Estimates, from a fitted model

# ML-estimated incompressibility [GPa]; ML-estimated atomic volume [Å³]; ML-estimated hardness H [GPa]; ML-estimated coefficient of linear thermal expansion [ppm/K]; ML-estimated Debye temperature θ_D [K]
Zn3In2Ge3O12, 150 11.45 10 7.0 460
Sc0.42Zr0.4F3.58 (Pm-3m), 58 14.24 3.2 7.9 420
As<sub>4</sub>ClH<sub>4</sub>NO<sub>6</sub>, 25 13.14 1.6 23.3 270
V<sub>1.0603</sub>Bi<sub>0.0677</sub>S<sub>2</sub>, 64 17.41 3.7 14.3 350
Li0.1SeTl0.9, 26 28.0 0.70 18.9 130
N<sub>2</sub>Zn, 80 12.82 5.9 11.2 410
V<sub>0.25</sub>Fe<sub>0.75</sub>, 170 11.67 4.7 11.7 470
FePPd6, 170 14.28 3.6 13.7 280
Yb<sub>0.42</sub>Ni<sub>4</sub>Sb<sub>10.15</sub>Si<sub>1.85</sub>, 90 21.4 5.4 12.7 260
Pt<sub>0.3</sub>Re<sub>0.7</sub>, 350 14.66 6.8 6.0 420
Mn0.92In0.08PRh, 160 13.65 7.0 11.8 370
Mg<sub>3</sub>O<sub>17</sub>Ti<sub>7</sub>, 160 11.45 8 9.8 670
LaNi<sub>4</sub>P<sub>12</sub>, 130 15.03 11 9.5 540
Zr<sub>4.988</sub>Er<sub>0.02</sub>Sn<sub>2.352</sub>Al<sub>0.64</sub> (P6<sub>3</sub>/mcm, #193), 110 21.8 6.3 10.5 300
Lu<sub>0.69</sub>Ho<sub>0.31</sub>VO<sub>4</sub>, 140 13.03 7.2 4.6 410
Ca<sub>0.9898</sub>Ba<sub>0.0202</sub>Ti<sub>1.01</sub>Fe<sub>0.01</sub>Si<sub>0.98</sub>O<sub>5</sub>, 130 11.56 6.6 8.5 610